formula	theory	remark	effective work function [eV]
largely disordered CdTi on a-HfO₂	ML-DFT (r2SCAN)	a learned potential made the glass; this method failed a lab check	3.6
crystalline Tl3Al on amorphous ZrO2 with 2 O/nm² between them	ML-DFT (r2SCAN)	a learned potential made the glass; this method failed a lab check	4.0
crystalline Hf₃Ti on a-Al₂O₃	ML-DFT (r2SCAN)	a learned potential made the glass; this method failed a lab check	3.6
crystalline MoTiC2 on amorphous ZrO2 with 7 O/nm² between them	ML-DFT (r2SCAN)	a learned potential made the glass; this method failed a lab check	4.2
CoSc on a-ZrO₂	ML-DFT (r2SCAN)	a learned potential made the glass; this method failed a lab check	3.6
crystalline W₃Au on a-HfO₂	ML-DFT (r2SCAN)	a learned potential made the glass; this method failed a lab check	4.2
crystalline W₃Bi on a-ZrO₂	ML-DFT (r2SCAN)	a learned potential made the glass; this method failed a lab check	4.1
Nb₃Ba on a-HfO₂	ML-DFT (r2SCAN)	a learned potential made the glass; this method failed a lab check	3.3
Cu₃Sr on a-ZrO₂	ML-DFT (r2SCAN)	a learned potential made the glass; this method failed a lab check	3.6
OsW on a-Al₂O₃	ML-DFT (r2SCAN)	a learned potential made the glass; this method failed a lab check	4.3
W₃Ir on a-Al₂O₃	ML-DFT (r2SCAN)	a learned potential made the glass; this method failed a lab check	4.3
Nb₃Sc on a-ZrO₂	ML-DFT (r2SCAN)	a learned potential made the glass; this method failed a lab check	3.7
crystalline W3MoN4 on amorphous Al2O3	ML-DFT (r2SCAN)	a learned potential made the glass; this method failed a lab check	5.1
BaHf on amorphous HfO2 with 4.5 O/nm² between them	ML-DFT (r2SCAN)	a learned potential made the glass; this method failed a lab check	3.2
Pd₃Cu on a-HfO₂	ML-DFT (r2SCAN)	a learned potential made the glass; this method failed a lab check	4.8
Ni₃Hf on a-Al₂O₃	ML-DFT (r2SCAN)	a learned potential made the glass; this method failed a lab check	4.1
largely disordered Al₃Ru on a-HfO₂, interfacial oxygen 7 nm⁻²	ML-DFT (r2SCAN)	a learned potential made the glass; this method failed a lab check	3.6
crystalline WZn on amorphous HfO2 with 4.5 O/nm² between them	ML-DFT (r2SCAN)	a learned potential made the glass; this method failed a lab check	4.5
largely disordered ScY on amorphous HfO2	ML-DFT (r2SCAN)	a learned potential made the glass; this method failed a lab check	3.4
Ru₃Bi on a-ZrO₂	ML-DFT (r2SCAN)	a learned potential made the glass; this method failed a lab check	4.4
Ta₃Ni on a-Al₂O₃	ML-DFT (r2SCAN)	a learned potential made the glass; this method failed a lab check	3.9
crystalline W₃AlC₄ on a-HfO₂, interfacial oxygen 2 nm⁻²	ML-DFT (r2SCAN)	a learned potential made the glass; this method failed a lab check	4.7
Pt3Hf on amorphous Al2O3 with 7 O/nm² between them	ML-DFT (r2SCAN)	a learned potential made the glass; this method failed a lab check	5.8
PdMo on a-HfSiO₄, interfacial oxygen 2 nm⁻²	ML-DFT (r2SCAN)	a learned potential made the glass; this method failed a lab check	4.8